Values estimated by a neural network for real and hypothetical materials.

LiBaBO3 [P2_1/c, no. 14] was studied in ML-DFT-r2SCAN, where its hole mass equals 3 m_e.
Within ML-r2SCAN+rVV10, C22H16Sr2N6O8 [P-1, no. 2] is found to have a hole mass of 13 m_e.
Within ML-DFT-r2SCAN, SrCaYInTe4 [P2/m, no. 10] is found to have a hole mass of 0.4 m_e.
Within ML-DFT-r2SCAN, Gd4Y6Te6Se4O5 [P2/m, no. 10] is found to have a hole mass of 0.5 m_e.
Within ML-DFT-r2SCAN, Li4Sc3PuS8 [R-3m, no. 166] is found to have a hole mass of 9 m_e.
BaVO(Sr2PO4)(PO4)·Sr2O [P2_1/c, no. 14] was studied in ML-r2SCAN+U, where its hole mass equals 31 m_e.
C14H10AgN5O3S2 [P2/c] was studied in ML-r2SCAN+rVV10, where its hole mass equals 7 m_e.
Within ML-r2SCAN+rVV10, dipotassium tetrathiomolybdate [Pnma, no. 62] is found to have a hole mass of 1.4 m_e.
Within ML-r2SCAN+rVV10, C12H9FO [Cc, no. 9] is found to have a hole mass of 9 m_e.
Within ML-DFT-r2SCAN, GeNb2O6 [R3, no. 146] is found to have a hole mass of 4 m_e.
Within ML-r2SCAN+rVV10, K2NaLaBr6 [P2/c] is found to have a hole mass of 7 m_e.
Within ML-DFT-r2SCAN, CaB2TeO6 [Cc, no. 9] is found to have a hole mass of 4 m_e.